ML-r2SCAN gives Cd2GeSnP4 (Cc) an ε_inf of 11.

ML-r²SCAN+rVV10 predicts that Cd(0001) on PdCoO2(01−12) (delafossite structure) (remark: this method failed a lab check) has an ideal work of separation (W_sep) of 1.4 J/m^2.

ML-r2SCAN gives TaNbO5 (Cc) a static εr of 38.

an ML model of a dielectric-dependent hybrid + spin-orbit coupling predicts that the LaGaO3–CaSnO3 heterointerface, strained to SrTiO3 (001) (remark: this method failed a lab check) has a valence band step from CaSnO3 to LaGaO3 of 0.7 eV.

ML-r2SCAN gives amorphous Zr41Hf39P20 oxynitride with 50% N (remark: a learned potential made the glass) a dielectric constant κ (static) of 23.

ML-HSE06 + spin-orbit coupling predicts that In0.5Ga0.5As0.9375Sb0.0625/Zn0.4375Cd0.3125Mg0.25Se0.625Te0.375 on CdSe(001) (remark: this method failed a lab check) has a conduction band step from In0.5Ga0.5As0.9375Sb0.0625 to Zn0.4375Cd0.3125Mg0.25Se0.625Te0.375 of 0.8 eV.

ML-r²SCAN+rVV10 with HSE06 band edges gives the Pm-3m KMgH3(110)/I-42d CuBS2(101) interface a valence band step from CuBS2 to KMgH3 of -1.4 eV.

ML-r2SCAN predicts that amorphous As22Ge46Zr17S15 (remark: a learned potential made the glass) has a dielectric constant κ (static) of 23.

ML-r2SCAN gives Os3Si/a-Al2O3 (remark: a learned potential made the glass) an ideal work of separation with unrelaxed surfaces of 1.5 J/m^2.

ML-r2SCAN gives ZrO2–Ga2O3–HfO2–Al2O3 glass (68.2 mol% ZrO2, 9.7 mol% Ga2O3, 18.2 mol% HfO2, 4 mol% Al2O3) (remark: a learned potential made the glass) a dielectric constant κ (static) of 20.

ML-r2SCAN gives As in hcp Co at 400 K a grain boundary segregation free energy of -0.5 eV.

ML-r²SCAN+D3 gives Se32S29As15Ge14Sb10 glass (remark: a learned potential made the glass) a formation energy of -0.2 eV atom⁻¹.

ML-r2SCAN predicts that amorphous Mn53Co32Si15 (remark: a learned potential made the glass) has a volumetric mass density of 6.6 g/cm³.

ML-r²SCAN with HSE06 band edges predicts that the Yb3Si5/AlGaN2(000-1) contact (remark: this method failed a lab check) has an n-type barrier height of 1.8 eV.

ML-r²SCAN+rVV10 predicts that Se39Te29Ge25As7 glass (remark: a learned potential made the glass) has a Young's modulus of 18 GPa.

ML-r²SCAN+D4 predicts that U2Sn (P4/nmm) has a bulk modulus of 75 GPa.

ML-r²SCAN+rVV10 predicts that Lu0.57Ga0.43O0.6N0.6 glass (remark: a learned potential made the glass) has a volumetric mass density of 8.1 g/cm³.

ML-r²SCAN+rVV10 with HSE06 band edges gives Rh(001) on La-ended La2SiO5(010) (X1 oxyorthosilicate structure) an n-type barrier height of 2.9 eV.

ML-r2SCAN gives a (131)-oriented surface of Ta5AlC6 (C2/m) an E_vac − EF of 3.6 eV.

ML-r²SCAN with hybrid band edges predicts that an a-Nd0.9La0.1O1.29N0.14/ML WS2 gate stack (remark: a learned potential made the glass; this method failed a lab check; 4f levels left out) has a conduction band offset (CBO, Nd0.9La0.1O1.29N0.14 relative to WS2) of 2.7 eV.

ML-r2SCAN gives Sc12Ni5OsO15 (C2/m) a plasma energy of 1.6 eV.

ML-r2SCAN gives Ga2PtIn2Te (P4/nmm) a rigidity modulus of 19 GPa.

ML-r²SCAN+U predicts that Ba2Co(BO3)2 (C2/m) has a rigidity modulus of 38 GPa.

ML-r2SCAN gives Rh4AgMg3 (Pm) a rigidity modulus of 58 GPa.

ML-r²SCAN with HSE06 band edges gives an oxygen monovacancy in MgPdO3 (R3c) (remark: further charges may be stable) a (+1/0) level relative to the valence band maximum of 1.2 eV.

ML-r2SCAN predicts that Na4MgNb3S24 (P21) has a direction-averaged phonon thermal conductivity of the isotopically pure crystal at 300 K from the Boltzmann transport equation with r2SCAN of 0.5 W/(m K).

ML-HSEsol predicts that MgAl2SnC3 (P21/c) has a predicted E_gap of 2.1 eV.

ML-HSE06 + spin-orbit coupling predicts that the GaAs–In0.625Al0.1875Ga0.1875P heterointerface, strained to GaAs (001) (remark: this method failed a lab check) has a valence band step from In0.625Al0.1875Ga0.1875P to GaAs of 0.5 eV.

ML-PBEsol + spin-orbit coupling predicts that Li2FeNi4Te2Pd5 (Fm-3m) has a ρ(300 K) of 34 uOhm cm.

ML-r²SCAN+rVV10 gives amorphous Ba38P37Mo25 oxide (remark: a learned potential made the glass) a Young's modulus of 39 GPa.

ML-r2SCAN predicts that the (Sc_Cu + Cu_Sc) defect complex in Sc2Cu15Ge (I4/mcm) (charge: 0) has a swap energy ΔE_swap for two nearby atoms of 1.5 eV.

ML-r²SCAN+U gives NiAl2GeO6 (R3) a mh of 7 m_0.